Surrogate-model predictions

According to surrogate HSE06, an extra, interstitial Cu atom beside Al replacing a Hf atom in monoclinic HfO2 (remark: shallow levels aren't counted) has a ε(+2/+1) referenced to the valence band edge of 0.81 eV.